Machine-learning estimates, not calculations

Crystal	Method	Remark	Work of separation [J/m2]
Pm-3m LaZn(100) on P63mc MgTe(10-10)	estimated r2SCAN+rVV10	this method failed a lab check: work of separation	1.02
Co2MnSi (110) on a BaMgF4 (010) substrate	estimated r2SCAN+rVV10	this method failed a lab check: work of separation	0.57